Crystal; Symmetry; System; Functional; Remark; Result
Lu3Cu3Sb4; P3, trigonal; neutral vacancy on the antimony sublattice, Sb-rich conditions; ML-DFT (r2SCAN); -; E_f 2.68 eV
amorphous Ge21Se65S14; -; -; ML-r2SCAN+D3; a learned potential made the glass; form. energy -0.11 eV/atom
In0.1875Ga0.8125As0.0625Sb0.9375/In0.3125Ga0.6875As0.625Sb0.375 on In0.9375Ga0.0625As(110); -; -; ML-HSE06 + SOC; this method failed a lab check; hole barrier from In0.1875Ga0.8125As0.0625Sb0.9375 into In0.3125Ga0.6875As0.625Sb0.375 0.33 eV
bilayer Hf3S2; -; -; ML-r2SCAN+rVV10; this method failed a lab check; separation work 0.496 J m-2
MgPt8Zn2; C2/m; -; ML-DFT (r2SCAN); -; plasma frequency 3.18 eV
NaLuCd2Te4; P-3m1, trigonal; -; ML-DFT (r2SCAN); -; predicted Eg 1.56 eV
Si0.43Sr0.36La0.21O1.15N0.25 glass; -; -; an ML model of a learned potential; -; volumetric mass density 4.26 g/cm3
amorphous Ba0.8Be0.2O1 on InSb; -; -; ML-r2SCAN with hybrid band edges; "a learned potential made the glass; this method failed a lab check"; electron injection barrier 2.45 eV
Ba3Sr3GeF8; P1, triclinic; temperature: 300 K; ML-DFT (r2SCAN); -; isotopically pure lattice thermal conductivity 1.18 W m-1 K-1
WN on ZnO (0001); -; -; ML-DFT (r2SCAN); -; interfacial energy -1.50 J m-2
Sb47Te35As18 glass; -; -; ML-r2SCAN with HSE06's shift; "a learned potential made the glass; this method failed a lab check"; predicted Tauc optical gap 0.40 eV
Al0.0625Ga0.9375N–In0.1875Ga0.8125N heterointerface, coherently strained to (10−10)-oriented AlN; -; -; ML-HSE06 + SOC; this method failed a lab check; electron barrier from Al0.0625Ga0.9375N into In0.1875Ga0.8125N -0.61 eV
La3YBi4Te12; P21/m, monoclinic; -; ML-hybrid DFT (HSE06); -; optical permittivity ε_opt 13.0
Nb7B10C2; R-3m, rhombohedral; -; ML-DFT (r2SCAN); -; bulk modulus B 299 GPa
BaSe3 (100)/Mg3NF3 (100) heterojunction; -; -; ML-r2SCAN+rVV10 with HSE06 band edges; -; hole barrier from BaSe3 into Mg3NF3 1.03 eV
IrSn2 on GaAs (110); -; -; ML-DFT (r2SCAN); -; interfacial energy 0.94 J m-2